Properties predicted by machine learning (not first-principles results).

| formula | method | remark | φBn [eV] |
|---|---|---|---|
| IrTe2/1L-TiS3 junction | ML-r2SCAN+rVV10 with HSE06 band edges | this method failed a lab check | 0.5 |